Approximate values: calculated results with some random noise added.

According to approximate r2SCAN, the E_seg,min for Al alloyed with Cr (T = 850 K) equals -0.3 eV.
For a system consisting of Pt hopping between interstitial positions in ordered ferroelectric HZO (Pc, No. 7, 2+ charge state), the approximate r2SCAN activation barrier for 3D migration (upper bound) is about 2.9 eV.
For a system consisting of the Al-Si pair (Al_B–Si_B) in h-boron nitride (P6_3/mmc, No. 194), the approximate HSE06 binding energy (neutral pair from neutral constituents, positive if bound) is about -0.1 eV.
Going by approximate HSE06, the (4+/3+) level's depth below the conduction band minimum for the N-Sc pair (N_O–Sc_Hf) in ferroelectric orthorhombic hafnium oxide (remark: the host may rearrange around N_O–Sc_Hf(+4); N_O–Sc_Hf(+4) may not be converged) should be 5.25 eV.
For the valence-band edge of WSi2N4 above that of HfS2 of HfS2 on WSi2N4 (remark: this method failed a lab check: barrier for holes), approximate r2SCAN+rVV10 with HSE06 band edges yields 1.13 eV.
If you need the binding energy (neutral pair from neutral constituents, positive if bound) for the Zr-H pair (Zr_In–H_i) in bixbyite indium oxide (Ia-3, No. 206), approximate HSE06 gives about -0.3 eV.
The E_seg,min that approximate r2SCAN assigns to Cu alloyed with Ir (T = 750 K) is about -0.3 eV.
The donor ionization energy (+/0) for the Au-H pair (Au_Si–H_i) in Si (silicon), according to approximate HSE06, is about 1.07 eV.
Modelling Al0.125In0.875P/Al0.5In0.5As (substrate: InP(001)) with approximate HSE06 + spin-orbit coupling, one finds that the valence-band edge of In0.875Al0.125P above that of In0.5Al0.5As is about -0.2 eV.
The highest saddle-point energy for solute jumps that approximate r2SCAN assigns to migration of the Ti_Ta–V_Ta pair in bcc tantalum (Im-3m, No. 229) is 0.3 eV.
The short answer is that the approximate HSE06 metastable (2+/+) level relative to the valence band maximum for the C-Zn pair (C_N–Zn_Al) in AlN (aluminum nitride) is 1.10 eV.
Method: approximate HSE06 + spin-orbit coupling; property: electron SBH shift; structure: the Si/amorphous Ti0.50Si0.50 interface (sample 11) with P in place of Si at site 3 of layer 1 (neighboring atoms: 6 Ti and 2 Si); value: about -0.11 eV.
Density functional theory with approximate r2SCAN (Ansatz, on a learned potential's structure, mesh ang: 45) puts the energy of segregation per defect for the Rh Σ11(332) GB (form II) with C_i (site 1) + H_i (site 2) + S_Rh (loose site) + C_Rh (tight site) at -0.43 eV.
Applied to GaP0.75As0.25/GaP (substrate: GaP(001)), approximate HSE06 + spin-orbit coupling gives the valence-band edge of GaAs0.25P0.75 above that of GaP as about 0.2 eV.
The approximate HSE06 data give the binding energy ((Ge_C-S_C)^{0} formed from Ge_C^{0} + S_C^{0}, positive if bound) for the Ge-S pair (Ge_C–S_C) in cubic diamond (carbon) as about -0.20 eV.
Based on approximate r2SCAN, the (2+/+) level relative to the valence band maximum for the Zr-vacancy pair (Zr_Hf–V_O) in ferroelectric orthorhombic hafnium oxide is estimated at about 3.26 eV.
The energy barrier for three-dimensional migration obtained with approximate r2SCAN for Au hopping between interstitial positions in tetragonal strontium titanate (I4/mcm, No. 140, 1+ charge state) is about 1.89 eV.
